# Machine-learning estimates (not simulated directly)

Ti and Pt on each other's sites in TiCoPt (space group P4/nmm) (charge: 0) was studied in ML-r²SCAN, where its formation energy of a pair of neighbouring anti-site defects equals 1.7 eV.
Within ML-r²SCAN, Hf<sub>2</sub>CoAs (space group P2<sub>1</sub>/m) is found to have a Drude plasma frequency of 2.8 eV.
Within ML-r²SCAN, TaSiSb (space group P4/nmm) is found to have a predicted VBM–CBM gap of 0.0 eV.
La<sub>3</sub>InS<sub>6</sub> (space group Pmma) was studied in ML-r2SCAN+rVV10, where its predicted VBM–CBM gap equals 1.0 eV.